Surrogate-model predictions (not calculations):

Compound & Space group & System & Theory & Remark & Transition level above valence band (+1/0) [eV] \\
\hline
wurtz-stannite AgCd₂GaS₄ & - & Si_Ga & ML-r2SCAN with HSE06 band edges & further charges may be stable & 2.20 \\
Ca₃TeS₂ & Cc & Mo_Ca & ML-r2SCAN+rVV10 with HSE06 band edges & further charges may be stable & 1.75 \\